{"compound": "trigonal La₃KS₄", "space_group": "P3̄m1", "method": "ML-r2SCAN+rVV10", "bulk modulus K [GPa]": 56}
{"compound": "tetragonal Bi₃Ho₆O₂", "space_group": "I4/mmm", "system": "(001) slab", "method": "ML-r2SCAN+rVV10", "vacuum work function [eV]": 3.01}
{"compound": "orthorhombic Pt₃Bi₂S₆O₂₄", "space_group": "Pna2₁", "system": "neutral O vacancy, O-rich regime", "method": "ML-r2SCAN", "formation energy [eV]": 1.97}
{"compound": "bilayer OsSe2", "method": "ML-r2SCAN+rVV10", "remark": "this method failed a lab check", "reversible work of separation per unit interface area [J/m^2]": 0.443}
{"compound": "AlYTiOxNy glass (Al:Y:Ti = 49:44:7, O:N = 72:28)", "method": "ML-r2SCAN", "remark": "a learned potential made the glass", "formation energy per atom [eV/atom]": -2.81}
{"compound": "Sc3HfN4", "space_group": "Cmmm", "method": "ML-PBEsol", "bulk resistivity at room temperature [μΩ·cm]": 9.6}
{"compound": "monoclinic Al₂Cu₂TeS₃", "space_group": "C2", "system": "Te vacancy", "method": "ML-r2SCAN with HSE06 band edges", "remark": "further charges may be stable", "(1-/0) CTL above the VBM [eV]": 1.74}
{"compound": "orthorhombic V₂NbSi₆", "space_group": "C222", "system": "(010) slab", "method": "ML-RPBE", "E_ads of OH (RPBE) [eV]": -0.81}
{"compound": "hexagonal Ti₄AuN₃", "space_group": "P6₃/mmc", "system": "(101̄0) slab", "method": "ML-r2SCAN", "E_surf [J/m^2]": 1.83}
{"compound": "amorphous SiO2/HfO2 with an oxide layer of 75% Sm and 25% Ba", "method": "ML-r2SCAN", "remark": "a learned potential made the glass; this method failed a lab check; the HfO2 is largely crystalline", "gate threshold voltage shift [V]": -0.791}
{"compound": "triclinic ordered W₀.₅Mo₀.₅Se₄", "space_group": "P1̄", "system": "(001) slab", "method": "ML-r2SCAN+D4", "valence band maximum below the vacuum level [eV]": 5.16}
{"compound": "triclinic RuRhLa₂O₈", "space_group": "P1̄", "method": "ML-r2SCAN", "predicted band gap [eV]": 0.23}